Surrogate-model predictions

| Compound | Method | Remark | Result |
|---|---|---|---|
| ZrTe (11-20) [P-6m2] grown on Bi4Se3 (0001) [R-3m] | surrogate r2SCAN+rVV10 | - | work of interfacial separation 1.31 J m⁻² |
| P6/mmm ZrB2(0001) on P4/mmm CoPt(001) | surrogate r2SCAN+rVV10 | - | work of interfacial separation 5.58 J m⁻² |
| Cu (111) [Fm-3m] grown on CdSe (110) [F-43m] | surrogate r2SCAN+rVV10 | this method failed a lab check: work of separation | work of interfacial separation 1.18 J m⁻² |
| PtSe2 (0001) [P-3m1] grown on Ni2Si (001) [Pnma] | surrogate r2SCAN+rVV10 | - | work of interfacial separation 1.3 J m⁻² |
| Fm-3m NaCl(100) on R-3m Ba2NF(10-14) | surrogate r2SCAN+rVV10 | - | work of interfacial separation 0.59 J m⁻² |
| YGe (111) [Cmcm] grown on Be (0001) [P63/mmc] | surrogate r2SCAN+rVV10 | - | work of interfacial separation 2.13 J m⁻² |
| WC (10-10) [P-6m2] grown on ZnO (11-20) [P63mc] | surrogate r2SCAN+rVV10 | this method failed a lab check: work of separation | work of interfacial separation 1.39 J m⁻² |
| YCu5 (0001) [P6/mmm] grown on CoSi2 (111) [Fm-3m] | surrogate r2SCAN+rVV10 | - | work of interfacial separation 3.21 J m⁻² |
| BaO2 (001) [I4/mmm] grown on SrS (100) [Fm-3m] | surrogate r2SCAN+rVV10 | - | work of interfacial separation 0.41 J m⁻² |
| Ga4GeO8 (20-1) [C2/m] grown on MgTe (11-20) [P63mc] | surrogate r2SCAN+rVV10 | - | work of interfacial separation 0.75 J m⁻² |
| CaI2 (0001) [P-3m1] grown on Cu2O (111) [Pn-3m] | surrogate r2SCAN+rVV10 | - | work of interfacial separation 0.31 J m⁻² |
| HoHg (100) [Pm-3m] grown on Nb5Ge3 (211) [I4/mcm] | surrogate r2SCAN+rVV10 | - | work of interfacial separation 3.15 J m⁻² |
| Cr (110) [Im-3m] grown on RuB2 (001) [Pmmn] | surrogate r2SCAN+rVV10 | - | work of interfacial separation 3.96 J m⁻² |
| HoS (100) [Fm-3m] grown on LaZn (100) [Pm-3m] | surrogate r2SCAN+rVV10 | - | work of interfacial separation 1.61 J m⁻² |
| P63/mmc WSe2(0001) on P4/nmm LaOBr(001) | surrogate r2SCAN+rVV10 | - | work of interfacial separation 0.24 J m⁻² |
| YbSi2 (11-21) [P6/mmm] grown on SiS2 (010) [Ibam] | surrogate r2SCAN+rVV10 | this method failed a lab check: work of separation | work of interfacial separation 0.53 J m⁻² |
| RbLaS2 (10-11) [R-3m] grown on SnS2 (0001) [P-3m1] | surrogate r2SCAN+rVV10 | - | work of interfacial separation 0.24 J m⁻² |
| V3Sb (111) [Pm-3n] grown on Pt2Te3 (0001) [R-3m] | surrogate r2SCAN+rVV10 | - | work of interfacial separation 2.32 J m⁻² |
| V3B4 (001) [Immm] grown on ZrO2 (100) [P42/nmc] | surrogate r2SCAN+rVV10 | this method failed a lab check: work of separation | work of interfacial separation 2.37 J m⁻² |
| Li (110) [Im-3m] grown on YCu5 (0001) [P6/mmm] | surrogate r2SCAN+rVV10 | - | work of interfacial separation 2.06 J m⁻² |
| interface between Al3Sc (111) and scheelite-structured CaMoO4 (112) | surrogate r2SCAN+rVV10 | this method failed a lab check: a work of adhesion's change between two substrates | work of separation (WoS) 0.94 J m⁻² |
| P63/mmc Mg(0001) on Pm-3m NdZn(111) | surrogate r2SCAN+rVV10 | - | work of interfacial separation 1.74 J m⁻² |
| Pb3O4 (110) [Pbam] grown on InSe (0001) [R3m] | surrogate r2SCAN+rVV10 | - | work of interfacial separation 0.27 J m⁻² |
| F-43m GaAs(111)A on F-43m ZnSe(111)A | surrogate r2SCAN+rVV10 | - | work of interfacial separation 0.77 J m⁻² |